# Output of a DFT surrogate

Mo2N(101) [I4_1/amd] deposited on Ca4Bi2O(001) [I4/mmm]; ML-r2SCAN+rVV10 with HSE06 band edges (remark: this method failed a lab check); electron Schottky barrier 0.6 eV
CoSn2(100) [I4/mcm] deposited on GaN(11-20) [P6_3mc]; ML-r2SCAN+rVV10 with HSE06 band edges (remark: this method failed a lab check); electron Schottky barrier 1.1 eV
Nb(100) [Im-3m] deposited on CdCl2(0001) [R-3m]; ML-r2SCAN+rVV10 with HSE06 band edges (remark: this method failed a lab check); electron Schottky barrier 0.5 eV
ScPd3(100) [Pm-3m] deposited on LaAlO3(01-12) [R-3c], fit 3; ML-r2SCAN+rVV10 with HSE06 band edges (remark: this method failed a lab check); electron Schottky barrier 2.2 eV
Fm-3m Au(100) on Im-3 IrAs3(110); ML-r2SCAN+rVV10 with HSE06 band edges (remark: this method failed a lab check); electron Schottky barrier 1.1 eV
V2B3(010) [Cmcm] deposited on LiF(100) [Fm-3m]; ML-r2SCAN+rVV10 with HSE06 band edges (remark: this method failed a lab check); electron Schottky barrier 4.3 eV
W(110) [Im-3m] deposited on SnWO4(010) [Pnna]; ML-r2SCAN+rVV10 with HSE06 band edges (remark: this method failed a lab check); electron Schottky barrier 0.1 eV
Sc3InN(110) [Pm-3m] deposited on GaPO4(0001) [P3_121]; ML-r2SCAN+rVV10 with HSE06 band edges (remark: this method failed a lab check); electron Schottky barrier 1.4 eV
NiGe(001) [Pnma] deposited on Ag2ZnPbO4(001) [I-42m]; ML-r2SCAN+rVV10 with HSE06 band edges (remark: this method failed a lab check); electron Schottky barrier -0.4 eV
MoP2(021) [Cmc2_1] deposited on TeO2(100) [P4_12_12]; ML-r2SCAN+rVV10 with HSE06 band edges (remark: this method failed a lab check); electron Schottky barrier 2.0 eV
TaNi2(001) [I4/mmm] deposited on NaCl(100) [Fm-3m]; ML-r2SCAN+rVV10 with HSE06 band edges (remark: this method failed a lab check); electron Schottky barrier 2.3 eV
SrTl(110) [Pm-3m] deposited on Ba3As2O8(0001) [R-3m], fit 2; ML-r2SCAN+rVV10 with HSE06 band edges (remark: this method failed a lab check); electron Schottky barrier 0.7 eV
Cu(110) [Fm-3m] deposited on AgScSe2(0001) [P-3m1]; ML-r2SCAN+rVV10 with HSE06 band edges (remark: this method failed a lab check); electron Schottky barrier 0.6 eV
Tc(10-11) [P6_3/mmc] deposited on Ba4As2O(001) [I4/mmm]; ML-r2SCAN+rVV10 with HSE06 band edges (remark: this method failed a lab check); electron Schottky barrier -0.1 eV
P21/c Pt5Se4(001) on P63/mmc WSe2(0001); ML-r2SCAN+rVV10 with HSE06 band edges (remark: this method failed a lab check); electron Schottky barrier 1.1 eV
P6/mmm LaCu2(10-11) on P212121 Ag2SiO3(001); ML-r2SCAN+rVV10 with HSE06 band edges (remark: this method failed a lab check); electron Schottky barrier 0.2 eV